Machine-learning estimates for real and hypothetical materials (not calculations)

Task: estimate the ML-r2SCAN+rVV10 with HSE06 band edges result for V2B3(010) [Cmcm] on AgAuF4(112) [I4/mcm] (remark: this method failed a lab check).
Answer: hole barrier 1.54 eV